Task: estimate the ML-r2SCAN meta-GGA result for AlNi₁₄Au (P4/mmm).
Answer: density ρ 9.8 g/cm^3

Task: estimate the ML-r²SCAN+U result for PuSc₂Sr₃O₉ (P3̄m1).
Answer: total magnetic moment per atom 0.071 μ_B/atom

Task: estimate the ML-r2SCAN meta-GGA result for SrIr2Ga2 (P4/nmm).
Answer: elastic tensor component C44 41.1 GPa

Q: What does ML-r2SCAN meta-GGA give for Co₆Au₃Y₂ (P6̄2m)?
A: The minimum plasma frequency is 2.86 eV.

Q: What does ML-r²SCAN+rVV10 shifted to the HSE06 gap give for Mg2SnGeP4 (Pc)?
A: The photon energy hν at the 10 per micron onset of direct absorption is 2.89 eV.

Task: estimate the ML-r2SCAN meta-GGA result for Au₆CoIr (C2/m).
Answer: degree of spin polarization of the current 40 %

Task: estimate the ML-r²SCAN + SOC result for Sr2SnSe2O2 (P21/m).
Answer: linear spin-splitting coefficient of the conduction band 0.0000 eV Å

Task: estimate the ML-r2SCAN meta-GGA result for YV₃O₉ (R3).
Answer: mean atomic volume 18.3 Å³/atom

Q: What does ML-r2SCAN meta-GGA give for V₂Nb₂Li₇Si₄B₁₈ (Cm)?
A: The imaginary part of the interband dielectric function at 1.25 eV is 14.3.

Q: What does ML-r²SCAN + SOC give for K₂FrCs₃F₆ (C2/m)?
A: The conduction-band spin splitting is 0.0 meV.

Task: estimate the ML-r2SCAN meta-GGA result for NbTa₂Ge (Cmcm).
Answer: imaginary part of the interband dielectric function at 1 eV 38.9

Task: estimate the ML-r²SCAN+rVV10 shifted to the HSE06 gap result for Ba₂SiSe₅ (Cm).
Answer: static index of refraction (electronic only) 2.42

Q: What does ML-r²SCAN+rVV10 with HSE06 band edges give for Fm-3m Mg2Sn(111) on I4/mmm SrO2(001)?
A: The conduction band offset (Mg₂Sn relative to SrO₂) is -1.52 eV.

Q: What does ML-r2SCAN meta-GGA give for CaAc₂N (C2/m)?
A: The modulus of elasticity in tension is 34.5 GPa.

Task: estimate the ML-r2SCAN meta-GGA result for TiIr3Ga2 (P4/mmm).
Answer: elastic tensor component C11 419 GPa

Task: estimate the ML-r2SCAN meta-GGA result for Hf₆CaSi₄ (P1).
Answer: real part of the relative permittivity at 633 nm 4.4